# A fitted model's guesses for materials that may not exist

Within ML-r2SCAN+rVV10, Sr<sub>3</sub>Ag in P4/mmm, No. 123 is found to have a bulk modulus of 17.5 GPa.